* Cd$_{0.5625}$Zn$_{0.4375}$Se/MgS$_{0.3125}$Se$_{0.5625}$Te$_{0.125}$, strained to InP (001): ML-HSE06 + SOC (remark: this method failed a lab check) hole barrier from the first layer into the second 0.5 eV
* GaP$_{0.1875}$As$_{0.8125}$/In$_{0.6875}$Ga$_{0.3125}$As$_{0.25}$P$_{0.75}$, strained to AlAs$_{0.6875}$P$_{0.3125}$ (001): ML-HSE06 + SOC (remark: this method failed a lab check) hole barrier from the first layer into the second 0.1 eV
* Hg$_{0.6875}$Zn$_{0.3125}$S$_{0.5}$Te$_{0.5}$/Al$_{0.125}$In$_{0.875}$Sb, strained to GaSb (001): ML-HSE06 + SOC (remark: this method failed a lab check) hole barrier from the first layer into the second -0.8 eV
* Zn$_{0.4375}$Hg$_{0.5625}$Se/In$_{0.4375}$Al$_{0.5625}$P$_{0.625}$Sb$_{0.375}$, strained to GaAs$_{0.125}$Sb$_{0.875}$ (001): ML-HSE06 + SOC (remark: this method failed a lab check) hole barrier from the first layer into the second -0.4 eV